Mg2Sc5 (space group I4/mmm) | ML-r2SCAN meta-GGA | Pugh ratio (K/G): 1.6
AgPd9W2 (space group P4/mmm) | ML-r2SCAN meta-GGA | highest plasma frequency ωp in any direction: 3.4 eV